Estimates, from a fitted model

Exercise 4. Use the fact that the ML-estimated atomic volume Ω of Cd3H8N22 is 11.73 Å³/atom.